Compound  Theory  Remark  Result
amorphous Mg94Si6 oxide  ML-r²SCAN+rVV10  a learned potential made the glass  material density 2.92 g cm⁻³
I in Co at 550 K  ML-r2SCAN  -  grain boundary segregation free energy -1.28 eV